These calculated values have been blurred a little, so none is exact

At the approximate HSE06 level, a La atom occupying an Al site paired with a La_Al substitution in α-Al2O3 shows a pair binding energy (La_Al(0) + La_Al(0) + e⁻ → La_Al–La_Al(-1)) of 0.06 eV.
At the approximate HSE06 level, Mg on Ga's site next to P on N's site in wurtzite GaN (P63mc) (remark: Mg_Ga–P_N can rearrange into a lower defect) shows a binding energy (positive if they attract) (between neutral defects) of 0.97 eV.
According to approximate HSE06, the Al_Hf-V_O complex in HfZrO4 (Pc) (an ordered alloy) has an energy released by the reaction Al_Hf(-1) + v_O(-2) → Al_Hf–v_O(-3) of 0.02 eV.
According to approximate HSE06, N on O's site next to interstitial H in rutile GeO2 (P42/mnm) has a binding energy with pair and constituents neutral of 3.37 eV.
According to approximate HSE06, P on the Si sublattice as a nearest neighbour of one Mg atom in place of a host Si atom in α-quartz SiO2 (P3221) (remark: the host may rearrange around Mg_Si–P_Si(-3); Mg_Si–P_Si(-3) may not be converged) has a fixed-charge binding energy (q = -3) of -0.55 eV.
According to approximate HSE06, a vacancy of O next to interstitial H in hexagonal La2O3 has a Fermi-level-dependent binding energy at the conduction band's bottom of 0.09 eV.
According to approximate HSE06, the O_C-V_C pair in diamond has a binding energy for E_F pinned at the valence band's top of 4.02 eV.
At the approximate HSE06 level, Nb on Mo's site next to P on S's site in 2H-MoS2 shows a binding energy at E_F = the conduction band's bottom of -0.7 eV.